Neural-network predictions for materials that may not exist (not simulated directly).

crystal, space group, case, theory, remark, result
rhombohedral Li2Ta4O11, #167, -, ML-r2SCAN, -, static dielectric constant 52.3
melt-quenched amorphous Ge31Si26Te24Se19, -, -, ML-r2SCAN with HSE06's shift, a learned potential made the glass; this method failed a lab check, estimated optical gap E_opt from Tauc extrapolation 0.84 eV
triclinic C16H26N2O7, #1, -, ML-HSE06, -, electronic dielectric constant 2.42
orthorhombic NaCaF3, #62, "interstitial Ca, under the most favorable growth conditions for the defect", ML-r2SCAN with HSE06 band edges, further charges may be stable, defect formation energy at mid-gap -2.07 eV
film of scandium(III) sulfide (001) on hafnium disulfide (0001), -, -, ML-r2SCAN+rVV10 with HSE06 band edges, -, valence band offset E_v(Sc2S3) − E_v(HfS2) 1.11 eV
ZnHgSe2, P-4m2, -, ML-r2SCAN, -, "κ_L (avg., isotopically pure, 300 K, r2SCAN-BTE) 1.38 W/(m K)"
rhombohedral CdRaTe2, #160, "Cd vacancy diffusion, ion charge: 2, path: the easiest", ML-r2SCAN+rVV10 on a learned potential's paths, -, diffusion barrier 0.94 eV
monoclinic yttrium(III) telluride, #15, -, ML-HSE06, -, electronic dielectric constant 8.0